Surrogate-model predictions

At the estimated DFT-HSE06 level, the oxygen vacancy complexed with copper in an interstitial position in α-quartz silicon dioxide (P3221, No. 154) shows a binding energy (positive if they attract) (v_O(+2) + Cu_i(+1) → v_O–Cu_i(+3)) of -1.45 eV.
According to ML-estimated DFT-HSE06, silicon-site lithium complexed with a silicon antisite on the nitrogen site in beta-trisilicon tetranitride has a binding energy (positive if they attract) (Li_Si(-3) + Si_N(-1) → Li_Si–Si_N(-4)) of -0.65 eV.
At the ML-predicted DFT-HSE06 level, substitutional gold complexed with substitutional palladium in Si (elemental silicon) shows a binding energy (positive if they attract) (Au_Si(0) + Pd_Si(+1) → Au_Si–Pd_Si(+1)) of 1.48 eV.
At the ML-predicted DFT-HSE06 level, Hf on Mg's site next to N on O's site in MgO (Fm-3m) shows a binding energy (positive if they attract) (between neutral defects) of 4.47 eV.
At the ML-DFT-HSE06 level, Zn on Zr's site next to interstitial H in monoclinic ZrO2 (P21/c) shows a binding energy (positive if they attract) (Fermi level at mid-gap) of 1.08 eV.
According to ML-predicted DFT-HSE06, sulfur-site iodine complexed with fluorine in an interstitial position in molybdenite (molybdenum(IV) sulfide) (P63/mmc, No. 194) has a binding energy (positive if they attract) (Fermi level at the conduction band's bottom) of 0.48 eV.
At the ML-predicted DFT-HSE06 level, C on O's site next to interstitial Fe in beta-Ga2O3 (C2/m) shows a binding energy (positive if they attract) (C_O(+4) + Fe_i(+1) → C_O–Fe_i(+5)) of -1.32 eV.
At the ML-DFT-HSE06 level, W on Al's site next to a vacancy of Al in θ-Al2O3 (C2/m) shows a binding energy (positive if they attract) (W_Al(+3) + v_Al(-1) → W_Al–v_Al(+2)) of 1.82 eV.
According to estimated DFT-HSE06, Fe on Zn's site next to K on Zn's site in InGaZnO4 (P2/m) (an ordered alloy) has a binding energy (positive if they attract) (Fe_Zn(+1) + K_Zn(-1) → Fe_Zn–K_Zn(0)) of 0.49 eV.
At the ML-estimated DFT-HSE06 level, silicon-site boron complexed with silicon-site platinum in zinc-blende SiGe (ordered alloy) shows a binding energy (positive if they attract) (between neutral defects) of 0.47 eV.
At the estimated DFT-HSE06 level, hafnium-site indium complexed with cobalt in an interstitial position in HfZrO4 (hafnium zirconate) (Pc, No. 7) (ordered alloy) shows a binding energy (positive if they attract) (Fermi level at the conduction band's bottom) of 0.2 eV.
At the ML-estimated DFT-HSE06 level, tungsten-site manganese complexed with tungsten-site niobium in tungstenite (tungsten disulphide) (P63/mmc, No. 194) shows a binding energy (positive if they attract) (Mn_W(0) + Nb_W(-1) → Mn_W–Nb_W(-1)) of -0.07 eV.
According to ML-estimated DFT-HSE06, Cr on C's site next to Sn on C's site in C (Fd-3m) has a binding energy (positive if they attract) (between neutral defects) of -0.45 eV.
At the ML-predicted DFT-HSE06 level, oxygen-site nitrogen complexed with yttrium-site tungsten in cubic yttrium(III) oxide shows a binding energy (positive if they attract) (between neutral defects) of 3.24 eV.
At the ML-predicted DFT-HSE06 level, indium-site yttrium complexed with hydrogen in an interstitial position in CuAu-I ordered InGaAs2 (P-4m2, No. 115) (ordered alloy) shows a binding energy (positive if they attract) (Y_In(0) + H_i(+1) → Y_In–H_i(+1)) of 0.17 eV.
According to ML-predicted DFT-HSE06, oxygen-site fluorine complexed with tin-site lanthanum in tetragonal rutile stannic oxide has a binding energy (positive if they attract) (between neutral defects) of 3.02 eV.
According to ML-estimated DFT-HSE06, substitutional gold complexed with substitutional oxygen in Ge (germanium) has a binding energy (positive if they attract) (Au_Ge(-1) + O_Ge(0) → Au_Ge–O_Ge(-1)) of 1.59 eV.
At the surrogate DFT-HSE06 level, arsenic-site silicon complexed with cobalt in an interstitial position in GaAs (gallium(III) arsenide) shows a binding energy (positive if they attract) (between neutral defects) of 1.83 eV.
According to ML-predicted DFT-HSE06, hafnium-site aluminum complexed with hafnium-site strontium in monoclinic hafnium dioxide (P21/c, No. 14) has a binding energy (positive if they attract) (Fermi level at the host's own trapped hole's level) of 0.6 eV.
According to ML-estimated DFT-HSE06, the nitrogen self-interstitial complexed with oxygen in an interstitial position in GaN (gallium(III) nitride) has a binding energy (positive if they attract) (Fermi level at mid-gap) of 1.32 eV.
According to ML-estimated DFT-HSE06, a silicon antisite on the carbon site complexed with sodium in an interstitial position in 4H-carborundum (P63mc, No. 186) has a binding energy (positive if they attract) (Si_C(0) + Na_i(+1) → Si_C–Na_i(+1)) of 0.27 eV.
At the ML-DFT-HSE06 level, lanthanum-site beryllium complexed with hydrogen in an interstitial position in hexagonal lanthanum(III) oxide shows a binding energy (positive if they attract) (Fermi level at mid-gap) of 1.01 eV.
According to ML-estimated DFT-HSE06, copper-site magnesium complexed with copper-site scandium in cuprite dicopper oxide has a binding energy (positive if they attract) (between neutral defects) of 0.19 eV.
At the ML-DFT-HSE06 level, nitrogen-site phosphorus complexed with nitrogen-site tellurium in Si2N2O (disilicon dinitride oxide) (Cmc21, No. 36) shows a binding energy (positive if they attract) (P_N(0) + Te_N(+1) → P_N–Te_N(+1)) of 0.26 eV.